1. PoO2 in Fm-3m, Cl on O's site: ML-r²SCAN with HSE06 band edges (remark: further charges may be stable) transition level ε(1+/0) measured from the VBM 2.59 eV
2. MnPtSeO6 in P-31c: ML-r²SCAN+U and HSE06 static k value 11.0
3. HfSn2O6 in Pmn21, Nb_Hf center: ML-r²SCAN with HSE06 band edges (remark: further charges may be stable) transition level ε(0/1-) measured from the VBM 3.95 eV
4. CoNiPd4 in Cmmm: ML-r2SCAN bulk modulus K 185 GPa
5. amorphous SiO2/HfO2 with a mixed-oxide dipole layer (75% Pa, 25% Ge): ML-r2SCAN (remark: a learned potential made the glass; this method failed a lab check; the HfO2 is largely crystalline) threshold voltage shift -0.207 V
6. In2ZnAl3 in R-3m: ML-r2SCAN intrinsic resistivity at 300 K 7.2 micro-ohm cm
7. Sr3YCrO6 in R-3c, V_Sr[0] center, under strontium-rich conditions: ML-r²SCAN+U formation energy E_f 6.96 eV
8. K5V10O27F in Pm, F_O center: ML-DD-RSH-CAM (remark: further charges may be stable) transition level ε(0/1-) measured from the VBM 3.86 eV
9. LaBr2Cl in P21/m: ML-r²SCAN+rVV10 G-modulus 16.3 GPa
10. Sr7Be3ZnO11 in P3121: ML-HSE06+D3 ΔHf -2.77 eV atom⁻¹
11. BaMnO2 in R-3m: ML-r²SCAN+U effective mass of electrons 0.56 m_e
12. thallium pyrovanadate (Tl4V2O7) in P-3m1, (10-11) face, from the bulk band edges: ML-HSE06 ionization potential (IP) 5.91 eV
13. BGaN2 in Pmc21, neutral N vacancy, N-rich: ML-r2SCAN formation energy E_f 4.43 eV
14. KxNa1−xNbO3 (x = 0.5)/BiAlO3, coherently strained to (001)-oriented CaZrO3: an ML model of a dielectric-dependent hybrid + spin-orbit coupling (remark: this method failed a lab check) electron barrier from the first layer into the second layer 0.20 eV
15. gold (Au) in Fm-3m, dilute Zn dopant: ML-r2SCAN enthalpy of solution from the pure element -0.53 eV
16. gallogermanate iodide sodalite (Na4Ga3Ge3O12I), temperature: 300 K: ML-r2SCAN isotope-pure lattice thermal conductivity (LTC) 2.48 W m⁻¹ K⁻¹
17. fcc Ag(111)/trigonal CuScS2(11-20) interface: ML-r²SCAN+rVV10 with HSE06 band edges (remark: this method failed a lab check) Schottky barrier height for electrons 0.72 eV
18. cubic NiAl(110)/tetragonal AlInAs2(001) [zincblende (100)] interface: ML-r²SCAN+rVV10 with HSE06 band edges (remark: this method failed a lab check) Schottky barrier height for electrons 0.71 eV
19. Zn4Ag6SF18 in Cmc21: ML-r2SCAN estimated band gap 1.09 eV
20. AgRh3 in Pm-3m: ML-r2SCAN estimated band gap 0.00 eV
21. Pbca ZnSb(001) on Pca21 CoAsS(120): ML-r²SCAN+rVV10 with HSE06 band edges hole barrier from the film into the substrate 0.80 eV
22. CaTl3Cu5O6 in Pccn: ML-r2SCAN G-modulus 13.5 GPa
23. AlGaAs2(110)/YC2 interface: ML-r2SCAN interfacial energy γ -0.13 J m⁻²
24. Pd(111)/anatase-type TiO2(001) stack: ML-r²SCAN+rVV10 with HSE06 band edges Schottky barrier height for electrons 0.67 eV